# Surrogate-model predictions for real and hypothetical materials (not calculations)

| Compound | Functional | Remark | Work of separation [J/m²] |
|---|---|---|---|
| Pt(100) [Fm$\bar{3}$m]/InGaSb$_{2}$(100) [P$\bar{4}$m2] [zincblende (110)] | ML-r²SCAN+rVV10 | this method failed a lab check | 3.0 |
| Fm-3m HfC(100) on P63/mmc MoTe2(0001) | ML-r²SCAN+rVV10 | this method failed a lab check | 0.6 |
| Fm-3m Co(100) on Pca21 HfO2(110) | ML-r²SCAN+rVV10 | this method failed a lab check | 1.9 |
| CaS(100) [Fm$\bar{3}$m]/Y$_{2}$O$_{3}$(110) [Ia$\bar{3}$] | ML-r²SCAN+rVV10 | this method failed a lab check | 0.9 |
| Im-3m Li(110) on Pbam Ru5Si3(100), fit 3 | ML-r²SCAN+rVV10 | this method failed a lab check | 2.7 |
| Ta$_{2}$O$_{5}$(100) [C2/c]/BeO(0001)B [P6$_{3}$mc], fit 2 | ML-r²SCAN+rVV10 | this method failed a lab check | 2.0 |
| Fm-3m Li2S(111) on P-3m1 Hf2N2S(0001) | ML-r²SCAN+rVV10 | this method failed a lab check | 0.6 |
| SnO$_{2}$(110) [P4$_{2}$/mnm]/ZrO$_{2}$(111) [Fm$\bar{3}$m], fit 2 | ML-r²SCAN+rVV10 | this method failed a lab check | 1.6 |
| LiCl(100) [Fm$\bar{3}$m]/Y$_{2}$GeO$_{5}$(110) [C2/c] | ML-r²SCAN+rVV10 | this method failed a lab check | 0.6 |
| TaSi$_{2}$(10$\bar{1}$0) [P6$_{4}$22]/AlInP$_{2}$(001) [P$\bar{4}$m2] [zincblende (100)] | ML-r²SCAN+rVV10 | this method failed a lab check | 2.0 |
| SrO(100) [Fm$\bar{3}$m]/Cu$_{2}$CdGeSe$_{4}$(001) [I$\bar{4}$2m] | ML-r²SCAN+rVV10 | this method failed a lab check | 0.7 |
| Fm-3m CoSi2(111) on F-43m GaP(100), fit 2 | ML-r²SCAN+rVV10 | this method failed a lab check | 2.1 |
| Ag(100) [Fm$\bar{3}$m]/Ta$_{2}$Se$_{3}$(10$\bar{1}$) [P2$_{1}$/m] | ML-r²SCAN+rVV10 | this method failed a lab check | 0.9 |
| NdB$_{6}$(111) [Pm$\bar{3}$m]/Ir$_{2}$Si(001) [Pnma] | ML-r²SCAN+rVV10 | this method failed a lab check | 2.9 |
| I-42d ZnSiAs2(100) on P63mc ZnO(10-10) | ML-r²SCAN+rVV10 | this method failed a lab check | 1.0 |
| TiSe$_{2}$(0001) [P$\bar{3}$m1]/NbAs(001) [I4$_{1}$md] | ML-r²SCAN+rVV10 | this method failed a lab check | 2.3 |